According to ML-r²SCAN+rVV10, amorphous Ge33Ga27Se24Te16 (remark: a learned potential made the glass) has an elastic modulus of 48 GPa.
At the ML-r²SCAN+rVV10 level, amorphous Si0.54Al0.35Ca0.11O1.205N0.34 (remark: a learned potential made the glass) shows an elastic modulus of 117 GPa.
According to ML-r²SCAN+rVV10, amorphous (In2O3)0.285(Ga2O3)0.254(SiO2)0.462 (remark: a learned potential made the glass) has an elastic modulus of 93 GPa.
According to ML-r2SCAN, amorphous Fe63B22C15 (remark: a learned potential made the glass; the modulus is about 15% above a fully relaxed glass's) has an elastic modulus of 208 GPa.
At the ML-r²SCAN+rVV10 level, amorphous Na49W31Ge20 (remark: a learned potential made the glass) shows an elastic modulus of 35 GPa.
At the ML-r²SCAN+rVV10 level, amorphous As21Sb29Te27Se23 (remark: a learned potential made the glass) shows an elastic modulus of 20 GPa.
At the ML-r²SCAN+rVV10 level, amorphous Hf0.31Al0.28Zr0.22Si0.19O1.07N0.527 (remark: a learned potential made the glass) shows an elastic modulus of 151 GPa.
At the ML-r2SCAN level, amorphous Fe40W5Si55 (remark: a learned potential made the glass; the modulus is about 15% above a fully relaxed glass's) shows an elastic modulus of 177 GPa.
At the ML-r²SCAN+rVV10 level, amorphous (HfO2)0.795(La2O3)0.108(Ta2O5)0.096 (remark: a learned potential made the glass) shows an elastic modulus of 124 GPa.
According to ML-r²SCAN+rVV10, amorphous Al0.48Si0.34Y0.18O0.835N0.557 (remark: a learned potential made the glass) has an elastic modulus of 153 GPa.
According to ML-r²SCAN+rVV10, amorphous Si0.62Al0.38O1.081N0.486 (remark: a learned potential made the glass) has an elastic modulus of 144 GPa.
According to ML-r2SCAN, amorphous Fe84W4Si12 (remark: a learned potential made the glass; the modulus is about 15% above a fully relaxed glass's) has an elastic modulus of 156 GPa.
According to ML-r²SCAN+rVV10, amorphous Ge77Lu16Zr7 oxynitride with 63% N (remark: a learned potential made the glass) has an elastic modulus of 120 GPa.
At the ML-r2SCAN level, amorphous Ta82Ni18 (remark: a learned potential made the glass; the modulus is about 15% above a fully relaxed glass's) shows an elastic modulus of 140 GPa.
At the ML-r²SCAN+rVV10 level, amorphous Ti66H17P17 at 1.981 g/cm³ (remark: a learned potential made the glass) shows an elastic modulus of 126 GPa.
According to ML-r²SCAN+rVV10, amorphous Zn83Sb17 oxide (remark: a learned potential made the glass) has an elastic modulus of 94 GPa.
At the ML-r²SCAN+rVV10 level, amorphous (Al2O3)0.496(TiO2)0.295(SiO2)0.155(Ta2O5)0.054 (remark: a learned potential made the glass) shows an elastic modulus of 137 GPa.
At the ML-r2SCAN level, amorphous Fe50Sr7B14Y29 (remark: a learned potential made the glass; the modulus is about 15% above a fully relaxed glass's) shows an elastic modulus of 59 GPa.
According to ML-r2SCAN, amorphous Fe76Pd4Si3P17 (remark: a learned potential made the glass; the modulus is about 15% above a fully relaxed glass's) has an elastic modulus of 143 GPa.
At the ML-r²SCAN+rVV10 level, amorphous Ta38Mo32La21Zr9 oxide (remark: a learned potential made the glass) shows an elastic modulus of 68 GPa.
According to ML-r²SCAN+rVV10, amorphous Al0.71Si0.29O1.279N0.244 (remark: a learned potential made the glass) has an elastic modulus of 149 GPa.
According to ML-r²SCAN+rVV10, amorphous Ta53B47 (density 2.644 g/cm³) (remark: a learned potential made the glass) has an elastic modulus of 353 GPa.
According to ML-r²SCAN+rVV10, amorphous Ge13Sb60Se27 (remark: a learned potential made the glass) has an elastic modulus of 30 GPa.
At the ML-r²SCAN+rVV10 level, amorphous (TiO2)0.788(Al2O3)0.176(GeO2)0.035 (remark: a learned potential made the glass) shows an elastic modulus of 133 GPa.
At the ML-r²SCAN+rVV10 level, amorphous (MgO)0.795(Ta2O5)0.205 (remark: a learned potential made the glass) shows an elastic modulus of 119 GPa.
According to ML-r²SCAN+rVV10, amorphous Ir76Ti12Sr12 oxide (remark: a learned potential made the glass) has an elastic modulus of 82 GPa.
At the ML-r²SCAN+rVV10 level, amorphous P31C41N11H17 (density 1.783 g/cm³) (remark: a learned potential made the glass) shows an elastic modulus of 85 GPa.
At the ML-r²SCAN+rVV10 level, amorphous Ge45As19Te36 (remark: a learned potential made the glass) shows an elastic modulus of 33 GPa.
According to ML-r²SCAN+rVV10, amorphous Ge25Te17Se58 (remark: a learned potential made the glass) has an elastic modulus of 15 GPa.
According to ML-r²SCAN+rVV10, amorphous Ta61Zr21Hf18 oxide (remark: a learned potential made the glass) has an elastic modulus of 108 GPa.
At the ML-r²SCAN+rVV10 level, amorphous Se28Nb23Zr49 (remark: a learned potential made the glass) shows an elastic modulus of 97 GPa.
According to ML-r²SCAN+rVV10, amorphous Al60Fe21Hf10Sr9 oxide (remark: a learned potential made the glass) has an elastic modulus of 124 GPa.